Rough figures, taken from calculations and perturbed at random

{"compound": "polar orthorhombic hafnium oxide", "space_group": "#29", "system": "Si–La defect pair (Si_Hf–La_Hf)", "method": "approximate DFT-HSE06", "remark": "the host may rearrange around La_Hf–Si_Hf(+2); the host may rearrange around La_Hf(+2)", "E_bind (positive means attraction) for Fermi level at the host's own trapped hole's level [eV]": 0.64}
{"compound": "hexagonal boron nitride", "system": "C–Al defect pair (C_N–Al_B)", "method": "approximate DFT-HSE06", "E_bind (positive means attraction) for Al_B[0] + C_N[+] ⇌ (Al_B–C_N)[+] [eV]": 0.53}
{"compound": "sapphire (alumina)", "system": "Hf–Cl defect pair (Hf_Al–Cl_O)", "method": "approximate DFT-HSE06", "remark": "Cl_O–Hf_Al(0) has rearranged away from the named sites; the host may rearrange around Cl_O–Hf_Al(0)", "E_bind (positive means attraction) for Cl_O[+] + Hf_Al[−] ⇌ (Cl_O–Hf_Al)[0] [eV]": 1.25}
{"compound": "monoclinic zirconia", "system": "H–Sr defect pair (H_i–Sr_Zr)", "method": "approximate DFT-HSE06", "E_bind (positive means attraction) for Sr_Zr[2−] + H_i[−] ⇌ (Sr_Zr–H_i)[3−] [eV]": 0.11}
{"compound": "aluminum arsenide", "system": "O–Be defect pair (O_As–Be_Al)", "method": "approximate DFT-HSE06", "E_bind (positive means attraction) for Be_Al[−] + O_As[+] ⇌ (Be_Al–O_As)[0] [eV]": 1.13}
{"compound": "4H-silicon carbide", "system": "As–As defect pair (As_Si–As_Si)", "method": "approximate DFT-HSE06", "E_bind (positive means attraction) for As_Si[+] + As_Si[+] ⇌ (As_Si–As_Si)[2+] [eV]": -0.34}
{"compound": "germanium", "system": "Sn–In defect pair (Sn_Ge–In_Ge)", "method": "approximate DFT-HSE06", "E_bind (positive means attraction) for neutral pair from neutral constituents [eV]": -0.56}
{"compound": "wurtzite GaN", "space_group": "P63mc", "system": "Mg on Ga's site next to interstitial Ga", "method": "approximate DFT-HSE06", "remark": "Mg_Ga–Ga_i(+2) has rearranged away from the named sites", "E_bind (positive means attraction) for neutral pair from neutral constituents [eV]": 4.59}
{"compound": "HZO", "space_group": "#7", "system": "H–W defect pair (H_i–W_Hf), ordered alloy phase", "method": "approximate DFT-HSE06", "E_bind (positive means attraction) for neutral pair from neutral constituents [eV]": 1.68}
{"compound": "IGZO", "space_group": "#10", "system": "Zn–Zn defect pair (Zn_Ga–Zn_Ga), ordered alloy phase", "method": "approximate DFT-HSE06", "E_bind (positive means attraction) for E_F = E_v + E_g/2 [eV]": -0.73}
{"compound": "quartz (silica)", "space_group": "#154", "system": "vacancy–N defect pair (Va_O–N_O)", "method": "approximate DFT-HSE06", "remark": "N_O–v_O(+2) has rearranged away from the named sites", "E_bind (positive means attraction) for p-type limit, E_F = E_v [eV]": -0.66}
{"compound": "aluminum nitride", "system": "S–Li defect pair (S_N–Li_Al)", "method": "approximate DFT-HSE06", "E_bind (positive means attraction) for Li_Al[0] + S_N[+] ⇌ (Li_Al–S_N)[+] [eV]": 1.21}
{"compound": "diamond cubic Si", "space_group": "Fd-3m", "system": "S on Si's site next to interstitial Ni", "method": "approximate DFT-HSE06", "E_bind (positive means attraction) for S_Si[+] + Ni_i[0] ⇌ (S_Si–Ni_i)[+] [eV]": 0.41}
{"compound": "bromellite (beryllium oxide)", "system": "oxygen divacancy (Va_O–Va_O)", "method": "approximate DFT-HSE06", "E_bind (positive means attraction) for Va_O[−] + Va_O[0] ⇌ (Va_O–Va_O)[−] [eV]": 0.87}
{"compound": "magnesium oxide", "system": "Na–Al defect pair (Na_Mg–Al_Mg)", "method": "approximate DFT-HSE06", "E_bind (positive means attraction) for neutral pair from neutral constituents [eV]": 6.42}
{"compound": "beta-gallium oxide", "space_group": "#12", "system": "Mg–Fe defect pair (Mg_Ga–Fe_Ga)", "method": "approximate DFT-HSE06", "E_bind (positive means attraction) for Fe_Ga[0] + Mg_Ga[−] ⇌ (Fe_Ga–Mg_Ga)[−] [eV]": -0.07}
{"compound": "tetragonal strontium titanate", "space_group": "#140", "system": "La–La defect pair (La_Sr–La_Sr)", "method": "approximate DFT-HSE06", "remark": "sensitive to the host's soft mode; the perfect host can distort, which the reference lacks", "E_bind (positive means attraction) for E_F = E_v + E_g/2 [eV]": 0.12}
{"compound": "gallium arsenide", "system": "O–B defect pair (O_As–B_Ga)", "method": "approximate DFT-HSE06", "E_bind (positive means attraction) for neutral pair from neutral constituents [eV]": 0.55}
{"compound": "β-silicon nitride", "system": "O–P defect pair (O_i–P_Si)", "method": "approximate DFT-HSE06", "E_bind (positive means attraction) for P_Si[+] + O_i[−] ⇌ (P_Si–O_i)[0] [eV]": 1.06}
{"compound": "zinc-blende GaP", "space_group": "F-43m", "system": "Zn on Ga's site next to Zn on Ga's site", "method": "approximate DFT-HSE06", "E_bind (positive means attraction) for n-type limit, E_F = E_c [eV]": -0.22}
{"compound": "anatase titanium dioxide", "system": "vacancy–Mg defect pair (Va_O–Mg_Ti)", "method": "approximate DFT-HSE06", "E_bind (positive means attraction) for E_F = E_v + E_g/2 [eV]": 0.15}
{"compound": "rutile germanium dioxide", "space_group": "#136", "system": "Si–Ga defect pair (Si_Ge–Ga_Ge)", "method": "approximate DFT-HSE06", "E_bind (positive means attraction) for Ga_Ge[0] + Si_Ge[0] + h⁺ ⇌ (Ga_Ge–Si_Ge)[+] [eV]": 0.37}
{"compound": "zinc-blende GaSb", "space_group": "F-43m", "system": "Zn on Ga's site next to a vacancy of Ga", "method": "approximate DFT-HSE06", "remark": "the host may rearrange around Zn_Ga–v_Ga(0)", "E_bind (positive means attraction) for Zn_Ga[−] + Va_Ga[−] + 2 h⁺ ⇌ (Zn_Ga–Va_Ga)[0] [eV]": 0.1}
{"compound": "zinc-blende SiGe", "space_group": "F-43m", "system": "As on Si's site next to P on Si's site, an ordered alloy", "method": "approximate DFT-HSE06", "remark": "As_Si–P_Si can rearrange into a lower defect; P_Si(+1) can rearrange into a lower defect", "E_bind (positive means attraction) for As_Si[+] + P_Si[+] ⇌ (As_Si–P_Si)[2+] [eV]": -0.08}